Surrogate-model predictions

ML-estimated r²SCAN+rVV10 gives Nb(110) [Im-3m] on a V3B2(100) [P4/mbm] substrate a work of separation (WoS) of 5.4 J/m².

ML-estimated r²SCAN+rVV10 gives Pm-3m YPt3(110) on Pnma LaLuO3(100) (remark: this method failed a lab check: work of separation) a work of separation (WoS) of 2.3 J/m².

ML-estimated r²SCAN+rVV10 gives F-43m CdS(110) on I4/m Ba2CaWO6(112) a work of separation (WoS) of 0.8 J/m².

ML-estimated r²SCAN+rVV10 predicts that NbP(101) [I4_1md] on a PtAl(111) [P2_13] substrate has a work of separation (WoS) of 3.4 J/m².

ML-estimated r²SCAN+rVV10 gives Ce(111) on ZnGa2O4(001) (spinel structure) (remark: this method failed a lab check: a work of adhesion's change between two substrates) an interfacial cleavage energy of 2.1 J/m².

ML-estimated r²SCAN+rVV10 gives BN(110) [F-43m] on a CsGeI3(11-20) [R3m] substrate a work of separation (WoS) of 0.2 J/m².

ML-estimated r²SCAN+rVV10 predicts that Cu2CdSiTe4(001) [I-42m] on a BaSnO3(100) [Pm-3m] substrate has a work of separation (WoS) of 0.9 J/m².

ML-estimated r²SCAN+rVV10 predicts that P-3m1 SiTe2(0001) on Pm-3m LaPd3(110) has a work of separation (WoS) of 1.9 J/m².

ML-estimated r²SCAN+rVV10 predicts that CuAl(11-2) [C2/m] on a Tm(10-11) [P6_3/mmc] substrate has a work of separation (WoS) of 3 J/m².

ML-estimated r²SCAN+rVV10 gives NbRh3(100) [Pm-3m] on an As2O5(100) [P2_12_12_1] substrate (remark: this method failed a lab check: work of separation) a work of separation (WoS) of 3.1 J/m².

ML-estimated r²SCAN+rVV10 gives LaMg3(100) [Fm-3m] on a NdCd(100) [Pm-3m] substrate a work of separation (WoS) of 2.3 J/m².

ML-estimated r²SCAN+rVV10 predicts that NiMnSb(111) [F-43m] on a NbN(10-10) [P-6m2] substrate has a work of separation (WoS) of 2.7 J/m².

ML-estimated r²SCAN+rVV10 gives F-43m GaSb(110) on Cmc21 Rb2S3(100) a work of separation (WoS) of 0.6 J/m².

ML-estimated r²SCAN+rVV10 gives KMnF3(100) [Pm-3m] on a NiO(100) [Fm-3m] substrate a work of separation (WoS) of 2 J/m².

ML-estimated r²SCAN+rVV10 gives LiPb(11-20) [R-3m] on a Ni2Si(001) [Pnma] substrate a work of separation (WoS) of 2.2 J/m².

ML-estimated r²SCAN+rVV10 predicts that ZrAl3(101) [I4/mmm] on a WSi2(110) [I4/mmm] substrate has a work of separation (WoS) of 3.2 J/m².

ML-estimated r²SCAN+rVV10 gives NbC(100) [Fm-3m] on a HfZrO4(110) [P-1] [baddeleyite (110)] substrate (remark: this method failed a lab check: work of separation) a work of separation (WoS) of 1.2 J/m².

ML-estimated r²SCAN+rVV10 predicts that Pd3Sn(100) [Pm-3m] on a Ti2C(100) [Fd-3m] substrate has a work of separation (WoS) of 3.7 J/m².

ML-estimated r²SCAN+rVV10 gives P63/mmc Ru(0001) on Pm-3n Nb3Te(111) a work of separation (WoS) of 4.5 J/m².

ML-estimated r²SCAN+rVV10 predicts that Cu(100) [Fm-3m] on a HgIn(10-14) [R-3m] substrate has a work of separation (WoS) of 2.1 J/m².

ML-estimated r²SCAN+rVV10 predicts that Cd(10-10) [P6_3/mmc] on a LiI(110) [Fm-3m] substrate (remark: this method failed a lab check: work of separation) has a work of separation (WoS) of 0.3 J/m².

ML-estimated r²SCAN+rVV10 predicts that Ni3P(101) [I-4] on an AlTaO4(010) [Pbcn] substrate (remark: this method failed a lab check: work of separation) has a work of separation (WoS) of 1.3 J/m².

ML-estimated r²SCAN+rVV10 gives RuGa2(001) [Fddd] on a MoTe2(0001) [P6_3/mmc] substrate a work of separation (WoS) of 0.8 J/m².

ML-estimated r²SCAN+rVV10 gives C2/m CuAl(001) on Pca21 PtGeSe(100) (remark: this method failed a lab check: work of separation) a work of separation (WoS) of 1.9 J/m².